Estimates, from a fitted model

For each compound: ML-estimated transverse sound velocity [km/s]; ML-estimated Debye temperature Θ_D [K]; ML-estimated formation enthalpy [eV per atom]; ML-estimated coefficient of linear thermal expansion [10⁻⁶/K]
Sb1.86Cu0.14S3, 1.87 210 -0.28 17
CoGd3Ni2, 1.73 210 -0.29 13
Ga4O, 2.47 280 -0.59 14
LuCo0.11Ni0.89P, 2.80 340 -1.2 11
Co0.97Mn0.03, 3.12 460 0.01 13
Ho2Ru12As7, 2.79 340 -0.46 10
NaNi2P2, 3.16 390 -0.57 17
Pt0.05Au0.95, 1.21 170 0.03 14
AlRu3, 2.99 390 -0.22 9
ZrPIr, 3.09 380 -1.3 8
Co3Rh4Ge4, 2.66 340 -0.41 13
SiRh3, 2.98 370 -0.55 10
Fe2InSi, 3.13 410 -0.12 12
CuSbTe2 (copper antimony ditelluride), 1.75 190 -0.13 16
TiCoSb0.66Bi0.34, 2.94 380 -0.58 9
F2, 1.38 160 -0.22 44
MnV4Se8, 2.27 250 -0.9 12
Er0.94Tm0.06, 1.80 190 -0.09 12
P14AlS2, 2.98 320 -0.19 9
SiB4 (silicon tetraboride), 7.6 1100 -0.05 4.5
VN2, 5.9 860 -0.56 6.3
Ni3Sb2, 2.41 300 -0.28 14
Sn3V, 2.33 240 -0.07 15